The following values are all machine-learning estimates of the named functional's results, rather than calculations or measurements. Some random noise has been added.

For reference, the ML-estimated HSE06 neutral binding energy (referenced to the two isolated neutral defects, positive if pairing is favoured) for a single Fe atom replacing Mo immediately neighbouring Sb on the Se sublattice in monolayer MoSe2 is 1.38 eV.
For an interstitial F atom attached to a vacancy with four Se on neighbouring lattice sites in germanium, ML-estimated HSE06 gives the incremental binding energy (separate cluster and interstitial minus the combined complex, all neutral) as about 0.9 eV.
Note on the first-neighbour pair formed by N on the Se sublattice and a single Si atom replacing Se in monolayer MoSe2: binding energy (cost of moving the two defects far apart, all species neutral) with ML-estimated HSE06 is about 0.72 eV.
According to ML-estimated r2SCAN, the bulk-to-interface transfer energy (dopant energy at the best interface site minus that in the semiconductor) for substitutional Te on the Si site where amorphous Al0.6Si0.4O1.7 meets Si(001) (remark: an idealized interface; a learned potential made the glass) equals -0.74 eV.
Estimated separation energy per unit area (after relaxation, impurity kept on the side that minimizes the energy) for Zn(0001) on rutile-type TiO2(110) with 1/2 ML of C trapped beneath the film (remark: this method failed a lab check: a work of adhesion's change between two substrates) (ML-estimated r2SCAN+rVV10): 1.3 J/m².
For a system consisting of the Au/Ge(001) heterointerface hosting Bi on the Ge sublattice (remark: an idealized interface), the ML-estimated r2SCAN segregation energy (minimum dopant energy over interface sites minus its energy within the semiconductor) is -1.15 eV.
Going by ML-estimated HSE06, the interstitial-to-cluster binding energy for one Na atom in an interstitial position attached to the dopant-decorated vacancy In3V in germanium (remark: all defects neutral) should be about 0.9 eV.
ML-estimated r2SCAN interfacial work of separation for the Sn(100)/CaF2(111) (fluorite structure) boundary decorated with a sheet density of 1.1e15 S atoms per cm² (remark: not checked against measurements): about 0.0 J/m².
